MgAl3SiN5 (P21) by ML-r2SCAN meta-GGA => electronic permittivity by r2SCAN 4.20